Estimated by a model fitted to DFT

Crystal  Space group  Case  Functional  Remark  Result
wurtzite GaN  -  single F interstitial immediately neighbouring substitutional La on the Ga site  surrogate HSE06  shallow levels aren't counted  thermodynamic charge transition level (+1/0) from the valence band 0.56 eV
corundum (Al2O3)  -  Ca on Al's site next to I on O's site  surrogate HSE06  shallow levels aren't counted  thermodynamic charge transition level (+2/+1) from the valence band 1.14 eV
HfZrO4  Pc  substitutional Cd on the Hf site in the first coordination shell of a vacancy on the Hf sublattice, an ordered alloy  ML-estimated HSE06  shallow levels aren't counted  ε(0/-1) above the valence band maximum 1.26 eV
zinc-blende SiGe  -  1NN complex of S on the Ge sublattice with the S_Ge substitutional defect, an ordered alloy  ML-estimated HSE06  shallow levels aren't counted  transition level above valence band (+1/0) 0.82 eV